Surrogate-model predictions

Q: What does ML-HSE06 give for the nearest-neighbour configuration of a single Zr atom replacing Ti and the O vacancy in rutile TiO2?
A: The neutral binding energy is -0.24 eV.

Task: estimate the ML-predicted HSE06 result for substitutional Fe on the Si site with a vacancy left by a missing Si atom as its nearest neighbour in β-Si3N4.
Answer: binding energy associated with Fe_Si(-1) + v_Si(-1) → Fe_Si–v_Si(-2) 0.57 eV

Q: What does ML-HSE06 give for the 1NN complex of an interstitial Cu atom with Ge at an interstitial site in Ge-I?
A: The pair binding energy (Cu_i(+1) + Ge_i(0) + e⁻ → Cu_i–Ge_i(0)) is 0.56 eV.

Task: estimate the ML-predicted HSE06 result for a single Si atom replacing Al adjacent to Re on the Al sublattice in zinc-blende AlAs (space group F-43m) (remark: shallow levels aren't counted).
Answer: ε(+1/0) above the valence band maximum 1.6 eV

Task: estimate the ML-HSE06 result for the nearest-neighbour pair of a single Ag atom replacing Ga and a single Ga vacancy in wurtzite GaN (space group P63mc).
Answer: pair binding energy at total charge -2 0.56 eV

Task: estimate the estimated HSE06 result for a nearest-neighbor pair of an extra, interstitial Cr atom and substitutional Cl on the O sublattice in beta-Ga2O3 (remark: shallow levels aren't counted).
Answer: transition level below conduction band (+4/+3) 3.14 eV

Task: estimate the surrogate HSE06 result for the La_B-Cl_i pair in zinc-blende BAs.
Answer: pair binding energy at total charge +1 0.6 eV

Q: What does surrogate HSE06 give for the Ge_Zn-Sn_Zn pair in wurtzite ZnO (space group P63mc)?
A: The binding energy when E_F lies at the valence band's top is -1.65 eV.

Q: What does ML-estimated HSE06 give for Lu on the Si sublattice with the Ge-on-Si substitution as its nearest neighbour in α-quartz SiO2 (space group P3221)?
A: The binding energy of the pair in charge state 0 is 0.12 eV.

Q: What does estimated HSE06 give for the Al_Si-Mo_Hf complex in hafnon (HfSiO4)?
A: The neutral-state association energy is 3.15 eV.

Q: What does surrogate HSE06 give for substitutional Si on the Ti sublattice beside a Ba atom occupying a Ti site in tetragonal SrTiO3 (space group I4/mcm)?
A: The binding energy in the neutral charge state is 0.54 eV.

Task: estimate the ML-estimated HSE06 result for a complex of Ta at a site normally held by Hf and the Ti-on-Hf substitution at nearest-neighbour separation in o-HfO2 (space group Pca21) (remark: shallow levels aren't counted).
Answer: transition level above valence band (-1/-2) 5.21 eV

Q: What does ML-estimated HSE06 give for Sn substituting for Zr with F substituting for O as its nearest neighbour in monoclinic ZrO2 (space group P21/c)?
A: The Fermi-level-dependent binding energy at the host's own trapped hole's level is -0.07 eV.

Task: estimate the estimated HSE06 result for F on As's site next to Ga on As's site in cubic GaAs (remark: shallow levels aren't counted).
Answer: (+1/0) level measured from the valence band maximum 0.24 eV

Q: What does ML-estimated r2SCAN give for interstitially diffusing Be in the 0 charge state in zinc-blende ZnTe?
A: The hopping barrier for long-range diffusion is 0.64 eV.

Q: What does ML-predicted HSE06 give for the Hf_Al-Sn_Al complex in α-Al2O3 (remark: shallow levels aren't counted)?
A: The -1/-2 thermodynamic level (from VBM) is 7.46 eV.